Output of a DFT surrogate (not calculations)

1. AlNbO$_{4}$ (aluminum niobate) [P2/c], (11$\bar{1}$)-oriented surface, from the bulk band edges: ML-HSE06 ionization energy 8.54 eV
2. Hf$_{3}$ScAs$_{3}$O$_{14}$ [P2$_{1}$/c]: ML-r2SCAN (remark: without LO-TO splitting) highest zone-center phonon 948 cm⁻¹
3. cubic ZnS(110) on top of trirutile Bi$_{2}$MgO$_{6}$(100): ML-r2SCAN+rVV10 (remark: this method failed a lab check) work of separation 1.13 J/m²
4. Ba$_{5}$Au$_{2}$ (110) surface [C2/c]: ML-r2SCAN adsorption energy of F by r2SCAN -3.17 eV
5. Al$_{x}$Ga$_{1-x}$As (x = 0.1875)/Zn$_{x}$Cd$_{1-x}$S (x = 0.375) heterojunction, pseudomorphic on In$_{0.8125}$Al$_{0.1875}$P(001): ML-HSE06 + SOC (remark: this method failed a lab check) hole barrier from the first layer into the second 1.37 eV
6. tetragonal RbN$_{3}$(112) on top of tetragonal ZrO$_{2}$(100), lattice match 2: ML-r2SCAN+rVV10 (remark: this method failed a lab check) work of separation 0.92 J/m²
7. Ca$_{3}$TiNb$_{2}$N$_{6}$ [C2/m]: ML-r2SCAN plasma frequency 4.16 eV
8. amorphous Bi$_{0.8}$Dy$_{0.2}$O$_{1.8}$N$_{0.2}$/GaN interface: ML-r2SCAN with hybrid band edges (remark: a learned potential made the glass; this method failed a lab check; 4f levels left out) electron barrier 0.47 eV
9. ZrIrSb [F-43m], temperature: 300: ML-r2SCAN mean lattice thermal conductivity with one isotope of each element at 300 K by the Boltzmann equation in r2SCAN 20.2 W/(m K)
10. Ba3SrGe2O7 [C2/m]: ML-DD-r2SCANH predicted band gap 5.17 eV
11. Rb3Ta(O2)4 [I-42m], O vacancy: ML-HSE06 (remark: further charges may be stable) transition level above valence band (0/-1) 3.21 eV
12. Ba$_{4}$Zr$_{3}$O$_{10}$ (001) surface [Pbca]: ML-r2SCAN ionization energy 4.00 eV